Estimates, from a fitted model

Each compound, then its ML-estimated band gap [eV]
Na0.05K0.95IF4: 3.9
La0.95Tb0.05InO3: 4.1
K2SrTa1.97Nb0.03O7: 3.8
CuH12Mo0.1Na2O14S1.9: 3.3
NaPPdSe4: 1.7
NdPS: 1.3
Mg0.9Mn0.1Cd2Zn2Se5: 2.5
Ge2H6S: 5.1
HoFe0.1Cr0.9O3: 2.7
Sn0.93Mn0.07S2: 2.0
Te0.25S0.75O2: 3.5
YbTe0.96Sb0.04: 1.6
Ge0.5Sn0.5O2: 4.0
Hf2SN2: 3.1
Cs3CuTe0.4Se0.6S9: 1.9
SmKSe4: 1.6